Estimated by a model fitted to DFT

formula	symmetry	system	theory	remark	result
anatase TiO2	I41/amd	Co atom at an interstitial site beside N replacing an O atom	ML-estimated HSE06	shallow levels aren't counted	+8/+7 ionization level above the VBM 1.09 eV
monoclinic HfO2	-	Si on the O site next to Zr substituting for Hf	estimated HSE06	shallow levels aren't counted	transition level above valence band (+4/+2) 2.66 eV
HfZrO4	Pc	Mg_Hf-Si_Zr complex, an ordered alloy	ML-HSE06	shallow levels aren't counted	+1/0 level relative to the VBM 0.89 eV
tetragonal SrTiO3	I4/mcm	Cu on Ti's site next to a vacancy of O	surrogate HSE06	shallow levels aren't counted	transition level above valence band (+2/+1) 0.57 eV